Learned estimates of DFT results for known or invented materials (not simulated directly)

ML-r2SCAN+rVV10 shifted to the HSE06 gap run on tin tungsten oxide (SnWO4) (space group #2) finished: onset of direct absorption at 1 per μm = 2.87 eV
ML-r2SCAN shifted to the HSE06 gap run on Ba5Si2Sn5H6O22 (space group #2) finished: onset of direct absorption at 1 per μm = 4.95 eV
ML-r2SCAN shifted to the HSE06 gap run on BiCd2O2(AsO4) (space group #36) finished: onset of direct absorption at 1 per μm = 4.05 eV
ML-r2SCAN shifted to the HSE06 gap run on CuGaTeS (space group #9) finished: onset of direct absorption at 1 per μm = 1.76 eV